# Learned estimates of DFT results for real and hypothetical materials

| Formula | Symmetry | Theory | Estimated band gap [eV] |
|---|---|---|---|
| orthorhombic Rb$_2$CdSiTe$_2$Se$_2$ | Fmm2, orthorhombic | ML-DD-RSH-CAM with spin-orbit coupling | 2.9 |